## ZrTi2PtN (space group P4/mmm)
ML-r²SCAN results
free-carrier plasma frequency: 3.35 eV

## monoclinic palladium monogermanide (space group C2/m)
ML-r²SCAN results
free-carrier plasma frequency: 5.24 eV

## tetragonal Ni₂RhCuN (space group P4/mmm)
ML-r²SCAN results
r2SCAN plasma frequency: 3.81 eV

## monoclinic Mn₃IrAl (space group Pm)
ML-r²SCAN results
free-carrier plasma frequency: 2.43 eV

## orthorhombic Y₃SbS₂ (space group Immm)
ML-r2SCAN+rVV10, from the Fermi surface results
mean free-carrier plasma frequency ω_pl: 4.61 eV

## MnFeSi5 (space group P-1)
ML-r²SCAN results
free-carrier plasma frequency: 1.52 eV

## HfTiSi (space group Cmcm)
ML-r²SCAN results
free-carrier plasma frequency: 3.41 eV

## tetragonal Nb₂₁Co₁₆Ni₃Pt₉ (space group I4/mmm)
ML-r²SCAN results
free-carrier plasma frequency: 2.55 eV

## tetragonal Mg₂CoPt₉ (space group P4/mmm)
ML-r²SCAN results
free-carrier plasma frequency: 4.73 eV

## cubic K₈Au₃ (space group Pm3̄m)
ML-r²SCAN results
free-carrier plasma frequency: 2.13 eV

## triclinic Ta₂FeGa₃ (space group P1̄)
ML-r²SCAN results
free-carrier plasma frequency: 2.00 eV

## Ru7IrB16 (space group Pmm2)
ML-r2SCAN, from the Fermi surface results
mean free-carrier plasma frequency ω_pl: 3.76 eV

## trigonal Ni₂GaAl₂ (space group P3̄m1)
ML-r²SCAN results
free-carrier plasma frequency: 5.51 eV

## tetragonal Cu₂SnGeAs₄ (space group I4̄)
ML-r²SCAN results
free-carrier plasma frequency: 3.96 eV

## tetragonal Ca₂LaTi₃N₆ (space group P4̄2m)
ML-r²SCAN results
free-carrier plasma frequency: 2.13 eV

## tetragonal Sc₂Ni₃B₁₃Mo₃ (space group P4mm)
ML-r²SCAN results
free-carrier plasma frequency: 2.95 eV